Task: estimate the ML-r2SCAN+U result for Ca2CoHfO6 (P4/mmm).
Answer: estimated band gap including spin-orbit coupling 0.00 eV

Task: estimate the ML-r2SCAN+rVV10 result for Tl3PaPu2Te6 (P4mm).
Answer: estimated band gap including spin-orbit coupling 0.02 eV

Q: What does ML-r2SCAN give for ScHfCo2 (P4/mmm, #123)?
A: The estimated band gap including spin-orbit coupling is 0.00 eV.

Task: estimate the ML-r2SCAN+U result for Ca2MnPtO6 (R-3).
Answer: estimated band gap including spin-orbit coupling 0.48 eV